Calculated results with some random noise added

{"formula": "α-Al2O3", "case": "Hf replacing an Al atom paired with La replacing an Al atom", "xc": "approximate HSE06", "remark": "Hf_Al–La_Al(+3) may not be converged", "transition level above valence band (+3/+2) [eV]": -0.41}
{"formula": "4H-SiC", "sg": "P63mc", "case": "substitutional boron on the silicon sublattice next to interstitial oxygen", "xc": "approximate HSE06", "remark": "B_Si–O_i(+1) can rearrange into a lower defect; B_Si–O_i can rearrange into a lower defect", "transition level above valence band (+1/0) [eV]": 0.56}
{"formula": "wurtzite AlN", "case": "1NN complex of the C_N substitutional defect with the Zr_Al substitutional defect", "xc": "approximate HSE06", "remark": "at or just beyond a band edge in HSE06", "position of the -1/-2 level above the VBM [eV]": 5.69}
{"formula": "m-HfO2", "case": "1NN complex of the S-on-O substitution with a single N atom replacing O", "xc": "approximate HSE06", "remark": "N_O–S_O(+7) has rearranged away from the named sites; N_O–S_O(+7) may not be converged; N_O–S_O(+5) may not be converged; a level of N_O–S_O may be missing", "+7/+5 ionization level above the VBM [eV]": 1.12}
{"formula": "Ge-I", "case": "V_Ge defect immediately neighbouring Li at an interstitial site", "xc": "approximate HSE06", "remark": "the atom fills the vacancy", "thermodynamic 0/-1 level above the valence band [eV]": -0.27}
{"formula": "Hf0.5Zr0.5O2 in hafnia's polar orthorhombic form, with Hf and Zr in alternate (001) planes", "case": "scandium on the hafnium site next to tungsten substituting for hafnium", "xc": "approximate HSE06", "+2/+1 thermodynamic level (from VBM) [eV]": 0.24}